Caption: Ti₀.₇Ta₀.₃ unit cell. ML-estimated Young's modulus: 63 GPa. Caption: Y₄Ge₆Pt₇ unit cell. ML-estimated Young's modulus: 105 GPa.